Calculated results with some random noise added

## monoclinic ZrO2 (space group P21/c), one Al atom in place of a host Zr atom paired with a single N atom replacing O at nearest-neighbour distance
approximate HSE06 results
remark: Al_Zr–N_O(+4) has rearranged away from the named sites
binding energy (positive if they attract) (Al_Zr(0) + N_O(+4) → Al_Zr–N_O(+4)): 3.19 eV

## HfO2 (space group Pca21), titanium replacing a hafnium atom paired with an oxygen interstitial
approximate HSE06 results
remark: the host may rearrange around O_i(+2)
binding energy of the complex formed via Ti_Hf(0) + O_i(+2) → Ti_Hf–O_i(+2): 1.07 eV